ML estimates for real and hypothetical materials.

When a Ni substitutional on Si (Ni$_{Si}$) in strontium silicofluoride (SrSiF$_6$) in R$\bar{3}$ is calculated with ML-DFT-HSE06 (remark: further charges may be stable), the transition level above valence band (+1/0) is 0.86 eV.